- monoclinic Rb2Fe2Sb2O [C2/m, #12]: ML-r2SCAN+rVV10 shifted to the HSE06 gap predicted absorption onset energy minus bandgap 0.149 eV
- orthorhombic Bi2BrF5 [Immm, #71]: ML-r2SCAN shifted to the HSE06 gap+SOC predicted absorption onset energy minus bandgap 0.189 eV
- LiCa5GaN3F5 [Pnma]: ML-r2SCAN shifted to the HSE06 gap predicted absorption onset energy minus bandgap 0.181 eV
- monoclinic Ba2Mg7B3O6F15 [Cc, #9]: ML-r2SCAN shifted to the HSE06 gap predicted absorption onset energy minus bandgap 0.425 eV
- tetragonal Sr2CdCaO2Te2 [I4mm, #107]: ML-r2SCAN shifted to the HSE06 gap predicted absorption onset energy minus bandgap 0.163 eV
- monoclinic Bi4Sn3O12 [Pc, #7]: ML-r2SCAN shifted to the HSE06 gap+SOC predicted absorption onset energy minus bandgap 0.136 eV
- Na2SnAgH6 [P-3m1]: ML-r2SCAN shifted to the HSE06 gap predicted absorption onset energy minus bandgap 0.845 eV
- tetragonal Ag2CaI4 [I-42m, #121]: ML-r2SCAN+rVV10 shifted to the HSE06 gap predicted absorption onset energy minus bandgap 0.047 eV